Approximate values from a learned model for known or invented materials (not calculations).

According to ML-HSE06 hybrid DFT, Sr2CaPbSe4 in P2/m, no. 10 has a predicted band-gap energy of 2.75 eV.
According to ML-r2SCAN+rVV10, Al4GeSnTe2 in I-42m has an enthalpy of formation of -0.21 eV atom⁻¹.
According to ML-r2SCAN meta-GGA, the amorphous SiO2/HfO2 interface modified by an oxide layer of 50 at.% B and 50 at.% Sn on a cation basis (remark: a learned potential made the glass; this method failed a lab check; the HfO2 is largely crystalline) has a Vth shift of -0.084 V.
According to ML-r2SCAN meta-GGA, the Al2Sn3S7(010) surface in P21/m, no. 11 (from the bulk band edges) has an IP of 5.49 eV.
At the ML-r2SCAN meta-GGA level, neutral V_Ba in BaOsSi in P4/nmm, no. 129 (barium chemical potential at its upper limit) shows a formation energy of 2.58 eV.
At the ML-r2SCAN+rVV10 level, La3In2Li9 in Immm shows a shear modulus G of 17.2 GPa.
According to ML-RPBE, the Sm3ThN4(01-18) surface in R-3m, no. 166 has a RPBE ΔE_ads(*C) of 2.77 eV.
At the ML-r2SCAN+rVV10 level, 1L-phosphorene contacted by Ru(0001) shows an unrelaxed work of separation W_sep of 3.80 J/m².
At the ML-r2SCAN with HSE06 band edges level, O_As in AlAs in F-43m, no. 216 (at the chemical potential limit most favorable to the defect) (remark: further charges may be stable) shows a defect formation energy E^f for a mid-gap Fermi level of 3.17 eV.
According to ML-r2SCAN meta-GGA, NaInW2O8 in Cc (at 300 K) has a κL (isotopically pure) of 2.62 W/(m K).
According to ML-r2SCAN+rVV10, I4/mcm Cr5B3(112) on P-3m1 HfTe2(0001) (remark: this method failed a lab check) has a separation work of 1.61 J/m².
At the ML-r2SCAN meta-GGA level, Zr3Pd2PtZn3 in P-62m shows an intraband plasma frequency of 3.33 eV.